Machine-learning estimates, not calculations

At the estimated r²SCAN+rVV10 level, P63/m Nb3S4(11-20) on P-6m2 GaSe(0001) (remark: this method failed a lab check: work of separation) shows an ideal work of separation (W_sep) of 0.24 J m-2.

At the estimated r²SCAN+rVV10 level, FeCo(110) on top of Mo₅Si₃(110) shows an ideal work of separation (W_sep) of 4.47 J m-2.

According to estimated r²SCAN+rVV10, Er(101̄0) on top of NbAu₂(101̄0) has an ideal work of separation (W_sep) of 3.81 J m-2.

At the estimated r²SCAN+rVV10 level, Cu₂CdSnTe₄(101) on top of PdS(100) shows an ideal work of separation (W_sep) of 1.09 J m-2.

At the estimated r²SCAN+rVV10 level, Cmcm ScGe2(010) on Fm-3m Ni(111) shows an ideal work of separation (W_sep) of 3.7 J m-2.

At the estimated r²SCAN+rVV10 level, Ir(110) on top of SrSe(100) (remark: this method failed a lab check: work of separation) shows an ideal work of separation (W_sep) of 1.6 J m-2.

According to estimated r²SCAN+rVV10, I4/mcm Ta2Ni(110) on I-42d AgInS2(110) (remark: this method failed a lab check: work of separation) has an ideal work of separation (W_sep) of 3.03 J m-2.

At the estimated r²SCAN+rVV10 level, LaMg(100) on top of Ir(110) shows an ideal work of separation (W_sep) of 4.74 J m-2.

According to estimated r²SCAN+rVV10, W₂C(010) on top of KI(110) (remark: this method failed a lab check: work of separation) has an ideal work of separation (W_sep) of 0.94 J m-2.

According to estimated r²SCAN+rVV10, tetragonal YSi₂(103) on top of TaB₂(0001) has an ideal work of separation (W_sep) of 3.72 J m-2.

According to estimated r²SCAN+rVV10, ScSi(001) on top of BaBr₂(001) (remark: this method failed a lab check: work of separation) has an ideal work of separation (W_sep) of 0.6 J m-2.

At the estimated r²SCAN+rVV10 level, I41/a CaZnF4(101) on I-42d ZnGeP2(101) shows an ideal work of separation (W_sep) of 0.88 J m-2.

At the estimated r²SCAN+rVV10 level, VTc(111) on top of SrZn₂P₂(0001) (remark: this method failed a lab check: work of separation) shows an ideal work of separation (W_sep) of 3.27 J m-2.

According to estimated r²SCAN+rVV10, YNi₂(111) on top of PbSe(111) (remark: this method failed a lab check: work of separation) has an ideal work of separation (W_sep) of 2.69 J m-2.

At the estimated r²SCAN+rVV10 level, Nb₂Se₃(101̄) on top of Y₂C₃(110) shows an ideal work of separation (W_sep) of 1.83 J m-2.

According to estimated r²SCAN+rVV10, P63/mmc ScTe(10-11) on Pm-3m HoRh(110) has an ideal work of separation (W_sep) of 1.87 J m-2.

According to estimated r²SCAN+rVV10, Pd(111) on top of Sb₂Te₂Se(0001) (remark: this method failed a lab check: work of separation) has an ideal work of separation (W_sep) of 1.57 J m-2.

At the estimated r²SCAN+rVV10 level, AlN(101̄0) on top of Rb₂O(100) shows an ideal work of separation (W_sep) of 0.42 J m-2.

According to estimated r²SCAN+rVV10, Cmcm BaPd(010) on P63/mmc Mo2GaC(10-12) has an ideal work of separation (W_sep) of 1.75 J m-2.

According to estimated r²SCAN+rVV10, P4/mmm TaRu(110) on Fm-3m ScS(100) has an ideal work of separation (W_sep) of 2.15 J m-2.

At the estimated r²SCAN+rVV10 level, AlPO₄(101̄0) on top of GaF₃(011̄2) shows an ideal work of separation (W_sep) of 1.4 J m-2.

At the estimated r²SCAN+rVV10 level, Fd-3m MgCu2(100) on Fm-3m MgS(100) (remark: this method failed a lab check: work of separation) shows an ideal work of separation (W_sep) of 0.84 J m-2.

According to estimated r²SCAN+rVV10, SrGa₄(112) on top of BaZrO₃(100) (remark: this method failed a lab check: work of separation) has an ideal work of separation (W_sep) of 1.1 J m-2.

According to estimated r²SCAN+rVV10, tetragonal MoO₂(100) on top of NiSi(001) has an ideal work of separation (W_sep) of 1.78 J m-2.

At the estimated r²SCAN+rVV10 level, Fd-3m ZrW2(111) on P63/mmc Zn(0001) shows an ideal work of separation (W_sep) of 3.43 J m-2.

According to estimated r²SCAN+rVV10, the interface between Sr(001) and IrO₂(110) (rutile type) (remark: this method has passed no lab check, and failed one on pairs that react) has a separation work of 3.31 J m-2.

At the estimated r²SCAN+rVV10 level, Ti₅Al₂C₃(0001) on top of BaZnOS(010) (remark: this method failed a lab check: work of separation) shows an ideal work of separation (W_sep) of 1.7 J m-2.

At the estimated r²SCAN+rVV10 level, MgTa₂O₆(100) on top of RuTe₂(100) shows an ideal work of separation (W_sep) of 0.58 J m-2.

According to estimated r²SCAN+rVV10, TaN(101̄1) (P6̄2m) on top of ZnCl₂(100) (remark: this method failed a lab check: work of separation) has an ideal work of separation (W_sep) of 1.24 J m-2.

At the estimated r²SCAN+rVV10 level, TiAl(101) on top of Zr₃Al₃C₅(0001) shows an ideal work of separation (W_sep) of 2.9 J m-2.

At the estimated r²SCAN+rVV10 level, TbMg(100) on top of Bi₂Te₃(0001) (remark: this method failed a lab check: work of separation) shows an ideal work of separation (W_sep) of 2.49 J m-2.

According to estimated r²SCAN+rVV10, the interface between NiAl(110) and BN(110) (zinc blende structure) (remark: this method failed its lab check) has a separation work of 1.4 J m-2.